Learned estimates of DFT results for possibly hypothetical materials (not first-principles results).

With ML-r²SCAN, we obtain for La5InGa2 in Fd-3m a shear modulus G of 19 GPa.